Estimates for ideal, clean interfaces

formula & method & remark & interfacial work of separation [J m-2] \\
\hline
trigonal Ac₂O₃(011̄1) with a rhombohedral Pt₃Te₄(0001) overlayer & estimated r²SCAN+rVV10 & this method failed a lab check: work of separation & 1 \\
tetragonal CaMoO₄(101) with a cubic NdMg₂(111) overlayer & estimated r²SCAN+rVV10 & this method failed a lab check: work of separation & 1.33 \\
orthorhombic GeS(100) with an orthorhombic NbB(111) overlayer & estimated r²SCAN+rVV10 & this method failed a lab check: work of separation & 1.86 \\
rhombohedral PtCoO₂(0001) with an orthorhombic Ni₃B(001) overlayer & estimated r²SCAN+rVV10 & - & 5.63 \\
Fm-3m HfC(100) on I-42d AgAlTe2(101) & estimated r²SCAN+rVV10 & this method failed a lab check: work of separation & 1.02 \\
orthorhombic BaBr₂(101) with an orthorhombic V₂C(010) overlayer & estimated r²SCAN+rVV10 & this method failed a lab check: work of separation & 1.06 \\
orthorhombic BaAu₂P₄(001) with an orthorhombic TcP₃(100) overlayer & estimated r²SCAN+rVV10 & - & 1.54 \\
cubic HfPdSn(100) with a cubic ZrRh₃(100) overlayer & estimated r²SCAN+rVV10 & this method failed a lab check: work of separation & 3.88 \\
cubic Cu₃VS₄(110) with an orthorhombic Si₂N₂O(110) overlayer & estimated r²SCAN+rVV10 & - & 1.09 \\
Zn(0001) on In2O3(0001) (corundum structure) & estimated r²SCAN+rVV10 & this method failed a lab check: a work of adhesion's change between two substrates & 1.27 \\
hexagonal Dy(101̄1) with a cubic LaZn(110) overlayer & estimated r²SCAN+rVV10 & - & 1.95 \\
orthorhombic Ti₆Ge₅(110) with a cubic MgAu(100) overlayer & estimated r²SCAN+rVV10 & - & 2.59 \\